Estimated by a model fitted to DFT

1. beta-gallium(III) oxide [C2/m], As–O complex (As_Ga–O_i): ML-HSE06 complex binding energy for (As_Ga-O_i)²⁺ formed from As_Ga²⁺ + O_i⁰ (energy released on pairing) 0.08 eV